Predictions of a model fitted to DFT for possibly hypothetical materials (not calculations):

trigonal BeBr₆SbTl [P3]; ML-r2SCAN+rVV10 shifted to the HSE06 gap; refractive index at 589 nm (across c): 2.23